{"compound": "interface of β-(Al0.375Ga0.625)2O3 with β-Al0.75In0.5Ga0.75O3 on a (001) β-Ga2O3 substrate", "method": "an ML model of a dielectric-dependent hybrid + spin-orbit coupling", "remark": "this method failed a lab check", "valence band offset E_v(first layer) − E_v(second layer) [eV]": -0.18}
{"compound": "interface of PbSnO3 with Ba0.5Ca0.5Zr0.25Hf0.75O3 on a (001) BaSnO3 substrate", "method": "an ML model of a dielectric-dependent hybrid + spin-orbit coupling", "remark": "this method failed a lab check", "valence band offset E_v(first layer) − E_v(second layer) [eV]": 0.87}
{"compound": "interface of PbZr0.25Ti0.75O3 with PbHf0.75Ti0.25O3 on a (001) KNbO3 substrate", "method": "an ML model of a dielectric-dependent hybrid + spin-orbit coupling", "remark": "this method failed a lab check", "valence band offset E_v(first layer) − E_v(second layer) [eV]": 0.03}
{"compound": "interface of β-(Al0.75In0.25)2O3 with β-(Al0.75Ga0.25)2O3 on a (010) β-Al0.75Ga1.25O3 substrate", "method": "an ML model of a dielectric-dependent hybrid + spin-orbit coupling", "remark": "this method failed a lab check", "valence band offset E_v(first layer) − E_v(second layer) [eV]": -0.08}